Estimates, from a fitted model

# ML-estimated energy gap [electron volts]; ML-estimated Vickers hardness H_V [gigapascals]; ML-estimated enthalpy of formation [eV/atom]; ML-estimated highest phonon frequency [cm-1]
Pb0.8Ag0.2Se: 0.40 0.74 -0.41 110
SnZn2S4 (Pna21): 2.7 2.74 -0.79 370
Fe2Li2Cl6O19: 3.2 2.25 -0.54 1100
AlN0.8Te0.2: 3.1 10.6 -1.32 780
KCu2O2: 2.0 2.62 -1.07 620
B6Sb: 2.9 24.1 -0.11 1000
DySb0.5Se0.5Te: 0.53 2.22 -1.40 180
In0.1Ga0.9P: 2.2 8.1 -0.50 380
CrBi(SeO3)3: 2.7 3.64 -1.22 880
Mo3Zn3Al6S2O27: 4.4 6.1 -2.40 1200
Au(BrO3)3: 2.7 1.95 -0.01 930
Sb2P2PbO11: 3.7 5.2 -1.98 1100
Nd0.98La0.02RhO3: 1.5 12.0 -2.45 630
KYSe2: 3.3 1.65 -2.02 200
Be2Na4Li2O5 (P42/mnm): 4.9 4.02 -2.17 930
AgIn2CsSe4: 1.6 1.27 -0.76 240